ML estimates for possibly hypothetical materials (not simulated directly):

- a-Te0.75Al0.25O1.875: ML-r²SCAN+rVV10 (remark: a learned potential made the glass) formation energy -1.53 eV/atom
- a-SiAlYOxNy (Si:Al:Y = 57:32:11, O:N = 80:20): ML-r²SCAN+rVV10 (remark: a learned potential made the glass) formation energy -2.71 eV/atom
- a-Zr0.51Hf0.25Y0.15Si0.09O1.925: ML-r²SCAN+rVV10 (remark: a learned potential made the glass) formation energy -3.65 eV/atom
- a-Zn0.43In0.43Ta0.1Ga0.04O1.385: ML-r²SCAN+rVV10 (remark: a learned potential made the glass) formation energy -1.90 eV/atom
- a-Ga27Se51Te22: ML-r²SCAN+rVV10 (remark: a learned potential made the glass) formation energy -0.35 eV/atom
- a-Si0.6Nb0.25Na0.09Ba0.06O1.93: ML-r²SCAN+rVV10 (remark: a learned potential made the glass) formation energy -2.93 eV/atom
- amorphous Al47Zn37Zr16 oxide: ML-r²SCAN+rVV10 (remark: a learned potential made the glass) formation energy -2.79 eV/atom
- a-HfLuZrOxNy (Hf:Lu:Zr = 75:15:10, O:N = 83:17): ML-r²SCAN+rVV10 (remark: a learned potential made the glass) formation energy -3.38 eV/atom
- a-S46Si9Te45: ML-r²SCAN+rVV10 (remark: a learned potential made the glass) formation energy -0.10 eV/atom
- a-Zn0.55Ga0.22Zr0.12Al0.11O1.285: ML-r²SCAN+rVV10 (remark: a learned potential made the glass) formation energy -2.17 eV/atom
- a-Hf0.6Nb0.17La0.14Ti0.09O2.015: ML-r²SCAN+rVV10 (remark: a learned potential made the glass) formation energy -3.57 eV/atom
- amorphous Ti83Mg12Hf5 oxide: ML-r²SCAN+rVV10 (remark: a learned potential made the glass) formation energy -3.31 eV/atom
- amorphous Al29Si27Zr44 alloy: ML-DFT (r2SCAN) (remark: a learned potential made the glass) formation energy -0.52 eV/atom
- amorphous Al11B11Co17Fe61 alloy: ML-DFT (r2SCAN) (remark: a learned potential made the glass) formation energy -0.01 eV/atom
- amorphous Al47Si45Ta8 oxide: ML-r²SCAN+rVV10 (remark: a learned potential made the glass) formation energy -3.05 eV/atom
- amorphous Bi74W26 oxide: ML-r²SCAN+rVV10 (remark: a learned potential made the glass) formation energy -1.68 eV/atom